At the ML-r2SCAN+rVV10 level, CdHgH4I8 in Pmm2, #25 shows a mean electron mass of 0.53 m_e.
At the ML-DFT (r2SCAN) level, Al2Cr3O12 (aluminium chromate) in Pbcn, #60 shows a mean electron mass of 7.5 m_e.
At the ML-HSE06 with spin-orbit coupling where it matters, over all directions level, SrMg2In2N4 in Cm, #8 shows a mean electron mass of 0.203 m_e.
According to ML-r2SCAN, without spin-orbit coupling, over all directions, K3Tb(PO4)2 in P-3m1, #164 has a mean electron mass of 0.55 m_e.